a (110)-oriented orthorhombic ZnMg2N2 surface (space group Cmc21) was studied in ML-r2SCAN, where its E_vac − E_VBM equals 4.22 eV.
amorphous Sb27Ge14Se59 was studied in ML-r2SCAN+rVV10 (remark: a learned potential made the glass), where its density (d) equals 4.90 g/cm3.
Within ML-r2SCAN+rVV10, KNbI3Br3 (space group R3) is found to have a modulus of rigidity of 5.0 GPa.
Within ML-PBEsol, tetragonal IrMn2 (space group I4/mmm) is found to have an electrical resistivity at 300 K of 28.4 μΩ-cm.
a (11-20)-oriented trigonal SrY9Mg2Ru6 surface (space group P-31m) was studied in ML-r2SCAN, where its work function Φ equals 3.15 eV.
tetragonal NaAlSe2 (space group I4/mcm) was studied in ML-HSE06, where its ion-clamped dielectric constant equals 4.93.
Within ML-r2SCAN, a-Si–W–La–O (12.3 at.% Si, 12.3 at.% W, 5.4 at.% La and 69.9 at.% O) (remark: a learned potential made the glass) is found to have a predicted E_g including tail states of 3.46 eV.
a (131)-oriented orthorhombic YW4O12 surface (space group Fmmm) was studied in ML-r2SCAN, where its work function Φ equals 4.19 eV.
Pb (001)/monoclinic tungsten trioxide-type WO3 (010) was studied in ML-r2SCAN+rVV10 with HSE06 band edges, where its n-type barrier height equals 0.08 eV.
Within ML-r2SCAN, amorphous B42H51Si7 at 1.976 g/cm³ (remark: a learned potential made the glass) is found to have a DC dielectric constant of 8.3.
monoclinic La2MnZrO6 (space group P21/c) was studied in ML-r2SCAN+U, where its bulk modulus B equals 148 GPa.
MgIn2Al2F15 (space group P21/c) was studied in ML-HSE06, where its predicted bandgap energy equals 2.09 eV.
Within ML-r2SCAN+U, orthorhombic KLaTeO5 (space group Pnma) is found to have a bulk modulus B of 90 GPa.
orthorhombic SrSc2S4 (space group Pnma) (T/K = 300) was studied in ML-r2SCAN, where its monoisotopic lattice thermal conductivity equals 3.7 W/m·K.
a (010)-oriented orthorhombic SrScAuTe3 surface (space group Cmcm) was studied in ML-r2SCAN+rVV10, where its E_vac − E_VBM equals 3.06 eV.
tetragonal Sr5N2Se9(Se2) (space group P42mc) was studied in ML-HSE06, where its ion-clamped dielectric constant equals 5.92.
Within ML-r2SCAN, orthorhombic ScAu2 (space group Cmmm) is found to have a predicted bandgap energy of 0.00 eV.
Within ML-r2SCAN, a (210)-oriented orthorhombic MgCdSeS surface (space group Pna21) is found to have an E_vac − E_VBM of 6.40 eV.
monoclinic CsRbNa2Re2H18 (space group Cm) (T/K = 300) was studied in ML-r2SCAN, where its monoisotopic lattice thermal conductivity equals 1.02 W/m·K.
Within ML-r2SCAN+rVV10, orthorhombic CdBe2Se3 (space group Fdd2) is found to have an average electron effective mass of 0.276 m₀.
Within ML-r2SCAN with hybrid band edges, amorphous Ta0.6Ho0.4O2.1 on Si (remark: a learned potential made the glass; this method failed a lab check; 4f levels left out) is found to have a ΔE_c (Ta0.6Ho0.4O2.1 relative to Si) of 1.01 eV.
Within ML-r2SCAN+rVV10 with HSE06 band edges, AgMg(110) on Sc2Si2O7(111) (thortveitite structure) is found to have an n-type barrier height of 1.51 eV.
monoclinic GaGeS3 (space group C2/m) was studied in ML-r2SCAN and r2SCAN+rVV10, where its static k value equals 9.9.
Within an ML model of a dielectric-dependent hybrid + SOC, the Ca0.5Sr0.5ZrO3–Pb0.5Ba0.5SnO3 heterointerface grown on PrScO3(001) (remark: this method failed a lab check) is found to have a ΔE_c (Ba0.5Pb0.5SnO3 relative to Sr0.5Ca0.5ZrO3) of -2.37 eV.